Approximate values from a learned model for real and hypothetical materials (not simulated directly).

[ML-r²SCAN+rVV10] Na2Sn2S3 (Cm, No. 8): elastic constant (C12) = 16 GPa
[ML-DFT (r2SCAN)] UCdCo4S8 (P42/mcm, No. 132): elastic constant (C12) = 56 GPa
[ML-r²SCAN+rVV10] Sr12As3P3N2 (R-3, No. 148): elastic constant (C12) = 28 GPa
[ML-DFT (r2SCAN)] La4Pd3N5 (Cmme): elastic constant (C12) = 92 GPa